ML estimates

With ML-DFT-r2SCAN, we obtain for the gallium–iron anti-site defect pair in Ga₃Fe₇AgPt₅ [Cmcm, #63] (charge: 0) a site-exchange energy for two neighboring atoms of 0.13 eV. Calculations on the gallium–zirconium anti-site defect pair in Zr₅Ga₃ [I4/mcm, #140] (charge: 0) with ML-DFT-r2SCAN yield a site-exchange energy for two neighboring atoms of 2.03 eV. Calculations on the titanium–sulfur anti-site defect pair in MgSc₂TiS₆ [R3̄, #148] (charge: 0) with ML-r2SCAN+rVV10 yield a site-exchange energy for two neighboring atoms of 6.24 eV. Calculations on Al and Y on each other's sites in La5Y2Al3 [Pm] (charge: 0) with ML-DFT-r2SCAN yield a site-exchange energy for two neighboring atoms of 0.86 eV. With ML-DFT-r2SCAN, we obtain for Hf and O on each other's sites in Cu2HfO4 [P21] (charge: 0) a site-exchange energy for two neighboring atoms of 9.56 eV. With ML-DFT-r2SCAN, we obtain for Mn and Zn on each other's sites in ZnMnIn4Se8 [P-4] (charge: 0) a site-exchange energy for two neighboring atoms of 0.12 eV. With ML-r2SCAN+rVV10, we obtain for Sb and Ca on each other's sites in Ca5Sn2Sb6 [Pbam] (charge: 0) a site-exchange energy for two neighboring atoms of 2.49 eV. Calculations on the gallium–indium anti-site defect pair in In₂GaN₃ [Cmc2₁, #36] (charge: 0) with ML-DFT-r2SCAN yield a site-exchange energy for two neighboring atoms of 0.16 eV. With ML-DFT-r2SCAN, we obtain for the calcium–hafnium anti-site defect pair in Ca₄HfZr₃S₁₂ [P4/mmm, #123] (charge: 0) a site-exchange energy for two neighboring atoms of 1.30 eV. Calculations on the indium–lanthanum anti-site defect pair in LaIn₃S₆ [P2₁/m, #11] (charge: 0) with ML-r2SCAN+rVV10 yield a site-exchange energy for two neighboring atoms of 1.38 eV. Calculations on the iron–germanium anti-site defect pair in YFe₂Ge₂ [I4/mmm, #139] (charge: 0) with ML-DFT-r2SCAN yield a site-exchange energy for two neighboring atoms of 2.27 eV. With ML-r2SCAN+rVV10, we obtain for the sulfur–barium anti-site defect pair in BaY₂GeSeS₅ [Cc, #9] (charge: 0) a site-exchange energy for two neighboring atoms of 4.71 eV. Calculations on Ca and Hf on each other's sites in CaHfN2 [I-42d] (charge: 0) with ML-DFT-r2SCAN yield a site-exchange energy for two neighboring atoms of 2.34 eV. With ML-DFT-r2SCAN, we obtain for the barium–titanium anti-site defect pair in BaTiO₃ [Pm3̄m, #221] (charge: 0) a site-exchange energy for two neighboring atoms of 8.07 eV. With ML-DFT-r2SCAN, we obtain for the fluorine–selenium anti-site defect pair in TmSeF [P4/nmm, #129] (charge: 0) a site-exchange energy for two neighboring atoms of 2.70 eV. Calculations on the calcium–lithium anti-site defect pair in LiCaSb₃O₉ [P1̄, #2] (charge: 0) with ML-DFT-r2SCAN yield a site-exchange energy for two neighboring atoms of 0.95 eV. Calculations on the sulfur–tellurium anti-site defect pair in Sb₄Te₃S₃ [P2₁/m, #11] (charge: 0) with ML-r2SCAN+rVV10 yield a site-exchange energy for two neighboring atoms of -0.05 eV. With ML-DFT-r2SCAN, we obtain for the barium–strontium anti-site defect pair in Ba₂SrTl₆OsO₉ [P1̄, #2] (charge: 0) a site-exchange energy for two neighboring atoms of 0.09 eV. With ML-r2SCAN+rVV10, we obtain for the arsenic–niobium anti-site defect pair in Nb₄NiAs [P4/mcc, #124] (charge: 0) a site-exchange energy for two neighboring atoms of 2.55 eV. With ML-DFT-r2SCAN, we obtain for the zinc–tin anti-site defect pair in BaZn₂Sn₂ [P4/nmm, #129] (charge: 0) a site-exchange energy for two neighboring atoms of 0.64 eV. Calculations on the palladium–platinum anti-site defect pair in Pd₃Pt₂ [Pnma, #62] (charge: 0) with ML-DFT-r2SCAN yield a site-exchange energy for two neighboring atoms of 0.09 eV. Calculations on the gold–palladium anti-site defect pair in Sc₄Pd₃Au [R3̄m, #166] (charge: 0) with ML-DFT-r2SCAN yield a site-exchange energy for two neighboring atoms of 0.01 eV. With ML-r2SCAN+U, we obtain for the titanium–niobium anti-site defect pair in TiNbO₃ [R3̄, #148] (charge: 0) a site-exchange energy for two neighboring atoms of 0.19 eV. With ML-DFT-r2SCAN, we obtain for the zinc–zirconium anti-site defect pair in ZnZr₂F₁₀ [C2/c, #15] (charge: 0) a site-exchange energy for two neighboring atoms of 1.32 eV. Calculations on the magnesium–iron anti-site defect pair in Fe₂MgZnS₄ [I4̄2m, #121] (charge: 0) with ML-DFT-r2SCAN yield a site-exchange energy for two neighboring atoms of 0.13 eV. With ML-DFT-r2SCAN, we obtain for Ir and Cu on each other's sites in MnCu3Ir4 [Pmmm] (charge: 0) a site-exchange energy for two neighboring atoms of -0.01 eV. With ML-DFT-r2SCAN, we obtain for the cobalt–tungsten anti-site defect pair in Co₃Te₄W₆S₈ [C2/m, #12] (charge: 0) a site-exchange energy for two neighboring atoms of 2.68 eV. Calculations on the nitrogen–oxygen anti-site defect pair in Lu₃ONSe₂ [P2₁, #4] (charge: 0) with ML-DFT-r2SCAN yield a site-exchange energy for two neighboring atoms of 0.09 eV. Calculations on the magnesium–germanium anti-site defect pair in MgGe₂O₅ [Pbam, #55] (charge: 0) with ML-DFT-r2SCAN yield a site-exchange energy for two neighboring atoms of 1.51 eV. With ML-r2SCAN+rVV10, we obtain for the neptunium–cerium anti-site defect pair in Ce₄NpS₁₀ [I4/m, #87] (charge: 0) a site-exchange energy for two neighboring atoms of 0.22 eV. With ML-r2SCAN+rVV10, we obtain for the tantalum–tungsten anti-site defect pair in Ta₂W₂O₁₁ [R3̄m, #166] (charge: 0) a site-exchange energy for two neighboring atoms of 1.31 eV. Calculations on the arsenic–manganese anti-site defect pair in MnAs [P4/mmm, #123] (charge: 0) with ML-DFT-r2SCAN yield a site-exchange energy for two neighboring atoms of 2.49 eV.